Estimated by a model fitted to DFT

formula, system, method, binding energy for Ba_Hf(0) + Co_i(+3) → Ba_Hf–Co_i(+3) [eV]
polar orthorhombic HfO2, Ba_Hf-Co_i pair, ML-predicted HSE06, 0.45